Rough figures, taken from calculations and perturbed at random.

For the S-Zn pair (S_N–Zn_Al) in wurtzite AlN (P63mc, no. 186), approximate HSE gives the binding energy (positive if they attract) (Fermi level at the conduction band's bottom) as about 0.5 eV.
System: the F-vacancy pair (F_O–v_O) in alpha-SnO (P4/nmm, no. 129); functional: approximate HSE; binding energy (positive if they attract) (between neutral defects): about -0.4 eV.
In the case of Ga diffusing interstitially in garnet Y3Al5O12 (q = +3), the migration barrier (in all three dimensions) from approximate r²SCAN is 0.8 eV.
Estimated binding energy (positive if they attract) (Se_Si(0) + Te_Si(0) → Se_Si–Te_Si(0)) for the Se-Te pair (Se_Si–Te_Si) in diamond cubic Si (approximate r²SCAN): about 1.1 eV.
The value we adopt for the approximate r²SCAN metastable transition level above valence band (+2/+1) of a F substitutional on N (F_N) in wurtzite GaN is about 2.37 eV.
In this work, the segregation energy (from the interior of In0.5Ga0.5As) for Sn_Al, Sn_Ga or Sn_In at the In0.5Al0.5As/In0.5Ga0.5As(001) interface (1.44×10¹⁴ per cm²) at the approximate HSE level is 0.0 eV.
The approximate dielectric-dependent hybrid + spin-orbit coupling value of the hole barrier from the first layer into the second for β-AlGaO3/β-Al1.5Ga0.5O3 on β-Al1.5Ga0.5O3(001) (remark: this method failed a lab check: barrier for holes) is about 0.3 eV.
Modelling the C-P pair (C_Ga–P_N) in wurtzite GaN (remark: C_Ga–P_N(+5) may not be converged; C_Ga–P_N(+1) can rearrange into a lower defect; C_Ga–P_N can rearrange into a lower defect) with approximate HSE, one finds that the transition level above valence band (+5/+1) is about 0.28 eV.
The approximate r²SCAN number for the lowest energy found relative to the nearest pair (charge +2, 4.47 Å apart) of the Si-Zr pair (Si_Ga–Zr_Ga) in beta-Ga2O3 (C2/m, no. 12) is about -0.17 eV.
The table lists the approximate r²SCAN+rVV10 with HSE06 band edges conduction offset (film less substrate) for Fm-3m BaF2(111)/P63/mmc BaAgSb(0001) as about 0.76 eV.
According to approximate r²SCAN+rVV10 with HSE06 band edges, the conduction offset (film less substrate) for I4/mmm Ba4As2O(001)/F-43m GaSb(110) equals -0.14 eV.
Approximate r²SCAN with HSE06 band edges puts the electron barrier for AlN(10-10) covered by Y (remark: this method failed its lab check) at about 2.2 eV.
